Neural-network predictions for materials that may not exist.

ML-DFT-r2SCAN run on YLaC₄ (C2/m) finished: average linear thermal expansivity at T = 300 K = 9 10⁻⁶/K
ML-DFT-r2SCAN run on Y12AlCo3O24 (Cc) finished: average linear thermal expansivity at T = 300 K = 8 10⁻⁶/K